Estimated by a model fitted to DFT

{"compound": "Pm-3m NbIr3(110)/R-3 CaSnO3(0001)", "method": "ML-r2SCAN+rVV10", "remark": "this method failed a lab check: work of separation", "work of separation W_sep [J m⁻²]": 1.3}
{"compound": "P4/mmm FePd(001)/I4/mmm Sr4As2O(001)", "method": "ML-r2SCAN+rVV10", "remark": "this method failed a lab check: work of separation", "work of separation W_sep [J m⁻²]": 1.7}
{"compound": "P4/nmm BaZrN2(001)/R-3m Ba2NF(10-14)", "method": "ML-r2SCAN+rVV10", "work of separation W_sep [J m⁻²]": 1}
{"compound": "Pm-3m TiRe(100)/P-3m1 PtSe2(0001)", "method": "ML-r2SCAN+rVV10", "work of separation W_sep [J m⁻²]": 2.6}